* Mn3Ru2Ge4 (C2/m): ML-DFT (r2SCAN) plasma frequency ωp 2.72 eV
* melt-quenched amorphous tin zinc boron oxide (Sn0.54Zn0.34B0.12O1.6): ML-r2SCAN+rVV10 (remark: a learned potential made the glass) density 5.97 g/cm³
* hexagonal gallium nitride (11-20) contacted by hexagonal lanthanum(0001): ML-r2SCAN+rVV10 with HSE06 band edges (remark: this method failed a lab check) Schottky barrier to the conduction band 1.10 eV
* CdNi2CuZn2 intermetallic (Cmmm): ML-DFT (r2SCAN) room-temperature resistivity 6.5 μΩ-cm
* melt-quenched amorphous Al-Mg-O (cation ratio Al:Mg = 88:12): ML-r2SCAN+rVV10 (remark: a learned potential made the glass) Young's modulus of elasticity 154 GPa
* Fm-3m AgBr(100) on Immm Rb2PtS2(011): ML-r2SCAN+rVV10 (remark: this method failed a lab check) separation work 0.55 J/m^2
* NaTaSe3/strontium stannate heterostructure, strained to Sr0.5Pb0.5Sn0.5Ti0.5O3 (001): an ML model of a dielectric-dependent hybrid+SOC (remark: this method failed a lab check) barrier height for electrons going from NaTaSe3 to SrSnO3 0.37 eV
* C13H13FN2OS (P-1): ML-hybrid DFT (HSE06) predicted bandgap energy 3.86 eV
* scandium cobalt palladium silicide ScCoPdSi2 (I-4m2): ML-DFT (r2SCAN) predicted bandgap energy 0.00 eV
* amorphous Nb56Ti44 oxide: ML-r2SCAN+rVV10 (remark: a learned potential made the glass) formation energy per atom -3.03 eV atom⁻¹
* ZrMoSn intermetallic (I4/mmm): ML-DFT (r2SCAN) bulk modulus B 135 GPa
* Mg2Nb3Cd2Ga3 intermetallic (P4/mmm): ML-DFT (r2SCAN) room-temperature resistivity 19.6 μΩ-cm
* melt-quenched amorphous lanthanum aluminum silicon oxide (La0.57Al0.34Si0.09O1.545): an ML model of a learned potential density 4.98 g/cm³
* K0.5Na0.5NbO3/LaAl0.25Sc0.75O3 heterostructure, strained to KNbO3 (001): an ML model of a dielectric-dependent hybrid+SOC (remark: this method failed a lab check) barrier height for electrons going from K0.5Na0.5NbO3 to LaAl0.25Sc0.75O3 3.25 eV
* film of AlInP2(100) [zincblende (110)] on barium stannate (100), lattice match 2: ML-r2SCAN+rVV10 (remark: this method failed a lab check) separation work 1.60 J/m^2
* lanthanum tin oxide La2Sn2O7 (P-1), (10-1) face: ML-DFT (r2SCAN) ionisation energy 6.00 eV
* scandium(0001)/hafnium germanate (001): ML-r2SCAN+rVV10 (remark: this method failed a lab check) ideal work of separation (W_sep) 3.67 J/m^2
* HfNbPd6 intermetallic (P63/mmc), neutral Va(Pd) defect, Pd-rich: ML-DFT (r2SCAN) defect formation enthalpy ΔHf 2.07 eV
* LaNiZnGa intermetallic (R3m): ML-DFT (r2SCAN) formation energy per atom -0.48 eV atom⁻¹
* melt-quenched amorphous Ge-Se-Si (35 at.% Se and 20 at.% Si, balance Ge): an ML model of a learned potential density 4.23 g/cm³
* NTiPtTe (P4mm): ML-DFT (r2SCAN) predicted bandgap energy 0.00 eV
* Si0.1875Ge0.8125/Si0.375Ge0.625 on Si0.25Ge0.75(001): ML-HSE06+SOC (remark: this method failed a lab check) barrier height for electrons going from Si0.1875Ge0.8125 to Si0.375Ge0.625 -0.18 eV
* amorphous Hf50Ge36Sc14 oxide: ML-r2SCAN with HSE06's shift (remark: a learned potential made the glass; this method failed a lab check) predicted optical band gap (Tauc) 5.24 eV
* Sr5Co5Cl8F12 (Cmc21), (110) face: ML-DFT (r2SCAN) ionisation energy 5.55 eV
* C10H6ZnN10O6 (C2/c): ML-r2SCAN+rVV10 hole effective mass mh* 11.5 mₑ
* film of Ba2Nb5O9(001) on Ca3Ti2O7(110): ML-r2SCAN+rVV10 (remark: this method failed a lab check) separation work 1.55 J/m^2
* Tc5FeRh6 intermetallic (Cmmm): ML-DFT (r2SCAN) G 157 GPa
* cubic lead titanate (100)/strontium sulfide (100) interface: ML-r2SCAN+rVV10 with HSE06 band edges barrier height for holes going from PbTiO3 to SrS -0.80 eV
* SiO1.22N0.52 on top of silicon: ML-r2SCAN with hybrid band edges (remark: a learned potential made the glass; this method failed a lab check) conduction band offset (CBO, Si1O1.22N0.52 relative to Si) 2.57 eV
* Zr5PtIn3 intermetallic (P-62m), (10-10) face: ML-DFT (PBEsol) WF 4.39 eV
* LiAlSn intermetallic (F-43m), Sn(i) defect: ML-r2SCAN with HSE06 band edges (remark: further charges may be stable) (+/0) level relative to the valence band maximum 0.22 eV
* BaO (Fm-3m), interstitial Zn: an ML model of the study of a defect (r2SCAN, against HSE06's band edges) (remark: further charges may be stable) ΔEf of the defect at midgap under optimal growth conditions for its formation 0.81 eV